Neural-network predictions for real and hypothetical materials (not calculations):

formula	symmetry	system	theory	remark	result
Bi4Se3	R-3m	(10-14) surface	ML-LDA	-	surface energy σ 0.51 J m-2
cubic TiW(111) [bcc (111)] on tetragonal tin monoxide (001)	-	-	ML-r2SCAN+rVV10 with HSE06 band edges	this method failed a lab check	Schottky barrier Φn -0.02 eV
Cs2RbCN5	P1	Ba on Cs's site, in the growth that favours it most	ML-r2SCAN with HSE06 band edges	further charges may be stable	energy of defect formation with the Fermi level at the gap centre 0.02 eV
cubic ScPt(110) on orthorhombic scandium aluminate (100)	-	-	ML-r2SCAN+rVV10 with HSE06 band edges	this method failed a lab check	Schottky barrier Φn 2.15 eV
Ga2Y3S7 (gallium yttrium sulfide)	P21/m, monoclinic	(102)-oriented surface, from the bulk band edges	ML-r²SCAN	-	IP 5.39 eV
Mn3Sb2	R-3m	(0001) surface	ML-r2SCAN+rVV10	-	vacuum work function 4.67 eV
LaCaCuAl	I-42m	-	ML-r2SCAN+rVV10	-	bulk elastic modulus 42.9 GPa
C30H30N6O4	P-1	-	ML-r2SCAN+rVV10	-	electron effective mass 6.7 m_0
ZnAl2SiP4	I-42m, tetragonal	-	ML-r²SCAN	-	predicted band-gap energy 1.77 eV
PoO2 (polonium dioxide)	C2/m, monoclinic	-	ML-r2SCAN+rVV10	-	electron effective mass 0.53 m_0
Al0.3125Ga0.6875As0.875P0.125/Zn0.25Mg0.75S on GaAs(001)	-	-	ML-HSE06 + spin-orbit coupling	this method failed a lab check	valence-band edge of Al0.3125Ga0.6875As0.875P0.125 above that of Zn0.25Mg0.75S 2.15 eV
Ni(001) on Li2O(111) (antifluorite structure)	-	-	ML-r2SCAN+rVV10 with HSE06 band edges	-	Schottky barrier Φn 4.33 eV
CaMnCoAs2 (calcium manganese cobalt arsenide)	I-4m2, tetragonal	-	ML-r²SCAN	-	bulk elastic modulus 57 GPa
NaLa2EuMoO9 (101)	Cmcm, orthorhombic	-	ML-r²SCAN	-	IP 5.62 eV
amorphous CaO	-	-	ML-r2SCAN+rVV10	a learned potential made the glass	modulus of elasticity 71 GPa
Sc3AsSe6	C2/c	-	ML-r2SCAN+rVV10	-	mh* 0.84 m_0
ordered SnSe0.5S0.5	Pm, monoclinic	-	ML-r2SCAN+rVV10	-	bulk elastic modulus 31.1 GPa
potassium(110) deposited on titanium disilicide (010) (C54 structure)	-	-	ML-r2SCAN+rVV10	this method failed a lab check	work of separation 0.91 J m-2
face-centered cubic gold	-	isolated Sb impurity	ML-r²SCAN	-	solution enthalpy referenced to the pure solute element 0.60 eV
Er14InIrI24	P1	-	ML-r2SCAN+rVV10	-	E_form -1.45 eV/atom
ZnSnN2 (zinc tin nitride)	I-42d, tetragonal	(101)-oriented surface, from the bulk band edges	ML-HSE	-	IP 6.23 eV
amorphous La0.75Hf0.25O0.99N0.42	-	-	ML-r²SCAN	a learned potential made the glass	static dielectric constant ε0 26.2
Co9FeO20	P-1	-	ML-r²SCAN	-	orientation-averaged linear expansion coefficient α(300 K) 7.6 ppm/°C
gallium nitride channel with a Sc0.8Ti0.2O1.16N0.29 dielectric	-	-	ML-r2SCAN with hybrid band edges	a learned potential made the glass; this method failed a lab check	conduction-band edge of Sc0.8Ti0.2O1.16N0.29 above that of GaN 1.02 eV